A fitted model's guesses (not calculations)

Crystal; Theory; Remark; Unrelaxed work of adhesion [J/m²]
crystalline ScCaN2 on amorphous ZrO2 with 7 O/nm² between them; ML-r²SCAN; a learned potential made the glass; 3.52
crystalline Mo3Sc/ZrO2 interface; ML-r²SCAN; a learned potential made the glass; 3.90
crystalline Nb3AlN4/HfO2 interface; ML-r²SCAN; a learned potential made the glass; 2.37
crystalline Zr3PtN4/HfO2 interface; ML-r²SCAN; a learned potential made the glass; 2.37
crystalline Zr3AlC4 on amorphous Al2O3 with 2 O/nm² between them; ML-r²SCAN; a learned potential made the glass; 3.01
HfY/HfO2 interface; ML-r²SCAN; a learned potential made the glass; 3.65
CoMo on amorphous HfO2; ML-r²SCAN; a learned potential made the glass; 2.66
PdZr on amorphous Al2O3; ML-r²SCAN; a learned potential made the glass; 2.75
crystalline V3ZrC4/Al2O3 interface; ML-r²SCAN; a learned potential made the glass; 1.12
AuBi/Al2O3 interface; ML-r²SCAN; a learned potential made the glass; 0.26
crystalline Al on amorphous SiO2; ML-r²SCAN; a learned potential made the glass; 0.87
BaPt on amorphous ZrO2 with 4.5 O/nm² between them; ML-r²SCAN; a learned potential made the glass; 2.70
crystalline NbN/Al2O3 interface; ML-r²SCAN; a learned potential made the glass; 1.59
largely disordered MgRu/Al2O3 interface; ML-r²SCAN; a learned potential made the glass; 3.32
crystalline PdZrN2/HfO2 interface; ML-r²SCAN; a learned potential made the glass; 2.18
crystalline Ti3RuC4/Al2O3 interface, interfacial oxygen 2 nm⁻²; ML-r²SCAN; a learned potential made the glass; 2.87